Surrogate-model predictions

| compound | functional | remark | work of separation [J/m²] |
|---|---|---|---|
| LaSF(001) covered by VB2(10-12) | surrogate r2SCAN+rVV10 | this method failed a lab check: work of separation | 1.8 |
| I4/mcm Fe2B(101) on C2/c Nb2O5(001) | surrogate r2SCAN+rVV10 | this method failed a lab check: work of separation | 1.3 |
| Cs2ZrCl6(110) covered by CaS(100) | surrogate r2SCAN+rVV10 | - | 0.2 |
| AgLaOS(001) covered by CuGaO2(01-12) | surrogate r2SCAN+rVV10 | - | 0.8 |
| LaInO3(100) covered by ErAs(100) | surrogate r2SCAN+rVV10 | this method failed a lab check: work of separation | 1.2 |
| CuInS2(101) covered by OsSb2(010) | surrogate r2SCAN+rVV10 | - | 0.9 |
| Ir(111)/rock salt-type BaO(001) interface | surrogate r2SCAN+rVV10 | this method failed a lab check: a work of adhesion's change between two substrates | 0.9 |
| BiOF(001) covered by Mg2SiO4(100) | surrogate r2SCAN+rVV10 | - | 0.8 |